Surrogate-model predictions

* Ge-I, nearest-neighbour configuration of a single Mo atom replacing Ge and Sb substituting for Ge: ML-estimated HSE06 binding energy evaluated at the valence band's top -0.42 eV